Calculated results with some random noise added

| compound | space group | case | theory | transition level below conduction band (-1/-2) [eV] |
|---|---|---|---|---|
| HfO2 | Pca21 | Ti on Hf's site next to Zr on Hf's site | approximate HSE06 | 1.6 |